These calculated values have been blurred a little, so none is exact

- monoclinic ZrO2, Sr-on-Zr substitution and Ge on the Zr sublattice side by side: approximate HSE06 binding energy (positive if they attract) (Ge_Zr(-2) + Sr_Zr(-2) → Ge_Zr–Sr_Zr(-4)) -0.38 eV
- cubic Sc2O3 (Ia-3), Mg on Sc's site next to a vacancy of Sc: approximate HSE06 (remark: Mg_Sc–v_Sc(-4) may not be converged) binding energy when E_F lies at mid-gap -1.01 eV
- o-HfO2 (Pca21), one Y atom in place of a host Hf atom adjacent to substitutional F on the O site: approximate HSE06 +1/0 thermodynamic level below the CBM 5.74 eV
- wurtzite ZnO, F on O's site next to N on O's site: approximate HSE06 location of ε(+1/0) above the valence band edge 1.33 eV
- BN, Si on interstitial sites, q = +2, zinc-blende: approximate r2SCAN energy barrier for diffusion (excluding formation) (in all three dimensions) 4.98 eV
- wurtzite GaN, P on N's site next to Sc on Ga's site: approximate HSE06 transition level above valence band (+1/0) 0.18 eV
- zinc-blende GaAs, first-neighbour pair formed by Si at a site normally held by Ga and a vacancy on the As sublattice: approximate HSE06 (remark: Si_Ga–v_As can rearrange into a lower defect) thermodynamic charge transition level (+2/0) from the valence band 0.89 eV
- zinc-blende InP, O atom occupying a P site paired with O replacing a P atom: approximate HSE06 location of ε(+2/0) above the valence band edge 0.64 eV
- Hf0.5Zr0.5O2 in hafnia's polar orthorhombic form, with Hf and Zr in alternate (001) planes, O vacancy beside Si at a Hf site: approximate HSE06 complex binding energy with E_F at mid-gap 1.11 eV
- α-Al2O3 (R-3c), Y_Al substitutional defect and one Ga atom in place of a host Al atom side by side: approximate HSE06 transition level below conduction band (0/-2) 1.02 eV
- β-Ga2O3, nearest-neighbour configuration of substitutional Li on the Ga site and one H atom in an interstitial position: approximate HSE06 stabilization energy of the pair in Li_Ga(-1) + H_i(+1) → Li_Ga–H_i(0) 1.2 eV
- 4H-SiC, interstitial C and P on the C sublattice on neighbouring sites: approximate HSE06 energy released by the reaction P_C(+1) + C_i(0) → P_C–C_i(+1) -0.09 eV